Estimated by a model fitted to DFT

## α-Al2O3 (R-3c), pair made of substitutional Li on the Al site and a Li interstitial defect
ML-estimated HSE06 results
association energy (E_F at the CBM, isolated defects minus complex): 0.7 eV

## bixbyite In2O3 (Ia-3), S on O's site next to a vacancy of O
ML-estimated HSE06 results
remark: shallow levels aren't counted
(8+/4+) thermodynamic transition level above the valence band edge: 0.23 eV

## β-Si3N4 (P6_3/m), pair made of substitutional Hf on the Si site and substitutional Zr on the Si site
ML-predicted HSE06 results
association energy (Hf(Si)′ + Zr(Si)′ → (Hf(Si)–Zr(Si))′′, isolated defects minus complex): 0.43 eV

## wurtzite ZnO (P63mc), Ga on Zn's site next to Sc on Zn's site
ML-predicted HSE06 results
association energy (neutral pair from neutral constituents, isolated defects minus complex): -0.46 eV

## h-BN, pair made of substitutional C on the B site and a vanadium interstitial defect
estimated HSE06 results
remark: shallow levels aren't counted
(1+/0) thermodynamic transition level above the valence band edge: 3.7 eV

## TiSi2 (titanium silicide) (Fddd), vacancy-mediated Ba diffusion on the Ti sublattice, C54
ML-estimated r2SCAN results
migration barrier: 3.89 eV

## InGaZnO4 (P2/m), Al on Ga's site next to B on Ga's site, an ordered alloy
ML-predicted HSE06 results
remark: shallow levels aren't counted
(1+/0) thermodynamic transition level above the valence band edge: 0.3 eV

## cubic BAs (F-43m), Li on B's site next to Y on B's site
ML-predicted HSE06 results
association energy (neutral pair from neutral constituents, isolated defects minus complex): 0.72 eV

## YF3 (yttrium fluoride) (Pnma), Co(i) diffusion, orthorhombic, charge state +2
ML-predicted r2SCAN results
migration barrier: 1.8 eV

## molybdenite (MoS2) (P6_3/mmc), pair made of substitutional Nb on the Mo site and a Mo monovacancy
ML-estimated HSE06 results
association energy (neutral pair from neutral constituents, isolated defects minus complex): 0.34 eV

## GaN (gallium nitride), pair made of substitutional Li on the Ga site and a Ga monovacancy
ML-estimated HSE06 results
remark: shallow levels aren't counted
(3−/4−) thermodynamic transition level above the valence band edge: 2.61 eV

## Ge (Fd-3m), Ta migration by the interstitial mechanism, diamond-cubic, charge 0
surrogate HSE06 results
migration barrier: 1.81 eV

## ordered Si0.5Ge0.5 (F-43m), interstitial vanadium diffusion, ordered zinc-blende, charge state +2
ML-predicted r2SCAN results
migration barrier: 1.48 eV

## rutile SnO2, pair made of substitutional Lu on the Sn site and substitutional Mg on the Sn site
ML-HSE06 results
remark: shallow levels aren't counted
(2−/3−) thermodynamic transition level above the valence band edge: 2.09 eV

## zinc-blende GaAs (F-43m), Ba on Ga's site next to interstitial Li
surrogate HSE06 results
association energy (neutral pair from neutral constituents, isolated defects minus complex): 1.57 eV

## Sc2O3 (Ia-3), As migration by the interstitial mechanism, bixbyite, charge -1
ML-estimated r2SCAN results
migration barrier: 1.18 eV

## Si2N2O (Cmc21), Ga on N's site next to K on Si's site
ML-predicted HSE06 results
association energy (neutral pair from neutral constituents, isolated defects minus complex): 4.84 eV

## A-type La2O3, pair made of substitutional F on the O site and substitutional Nb on the La site
surrogate HSE06 results
association energy (F(O)′ + Nb(La)′ → (F(O)–Nb(La))′′, isolated defects minus complex): 0.52 eV

## LiTaO3 (lithium tantalum oxide) (R3c), Ga(i) diffusion, rhombohedral, charge state +3
ML-estimated r2SCAN results
migration barrier: 1.93 eV

## WS2 (tungsten sulfide) (P6_3/mmc), Ge(i) diffusion, bulk 2H, charge state +1
ML-predicted HSE06 results
migration barrier: 0.96 eV

## tetragonal SrTiO3 (I4/mcm), pair made of substitutional K on the Sr site and substitutional Se on the O site
estimated HSE06 results
remark: shallow levels aren't counted
(3+/1+) thermodynamic transition level below the conduction band edge: 2.46 eV

## monoclinic HfO2, pair made of substitutional Nb on the Hf site and a Cu interstitial defect
ML-estimated HSE06 results
association energy (Nb(Hf)′ + Cu(i)′ → (Nb(Hf)–Cu(i))′′, isolated defects minus complex): 0.2 eV

## anatase TiO2, pair made of substitutional Ca on the Ti site and substitutional In on the Ti site
surrogate HSE06 results
association energy (Ca(Ti)^× + In(Ti)^× → (Ca(Ti)–In(Ti))^×, isolated defects minus complex): 0.34 eV

## cubic diamond (C), pair made of a H interstitial defect and a Na interstitial defect
ML-estimated HSE06 results
association energy (E_F at the VBM, isolated defects minus complex): -0.66 eV

## 4H-SiC (P63mc), Sn on Si's site next to interstitial O
surrogate HSE06 results
association energy (Sn(Si)^× + O(i)^• → (Sn(Si)–O(i))^•, isolated defects minus complex): -0.1 eV

## Si, pair made of a Ni interstitial defect and a Si interstitial
surrogate HSE06 results
association energy (neutral pair from neutral constituents, isolated defects minus complex): 0.79 eV

## AlN (aluminum nitride), Ru(i) diffusion, charge state 0
estimated r2SCAN results
migration barrier: 1.58 eV

## ordered Hf0.5Zr0.5O2 (Pc), Te(i) diffusion, ordered ferroelectric, charge state +2
ML-estimated r2SCAN results
migration barrier: 1.58 eV

## quartz (SiO2) (P3_221), pair made of a K interstitial defect and an O interstitial
estimated HSE06 results
remark: shallow levels aren't counted
(1+/0) thermodynamic transition level above the valence band edge: 2.78 eV

## beta-Ga2O3 (C2/m), pair made of substitutional Ca on the Ga site and substitutional Si on the Ga site
ML-predicted HSE06 results
remark: shallow levels aren't counted
(1+/0) thermodynamic transition level above the valence band edge: 0.53 eV

## InP (indium phosphide), pair made of substitutional K on the In site and substitutional W on the In site
ML-estimated HSE06 results
association energy (K(In)′ + W(In)^•• → (K(In)–W(In))^•, isolated defects minus complex): 1.64 eV

## HfSiO4 (I41/amd), S on O's site next to interstitial F
ML-predicted HSE06 results
association energy (S(O)^•• + F(i)′ → (S(O)–F(i))^•, isolated defects minus complex): 2.77 eV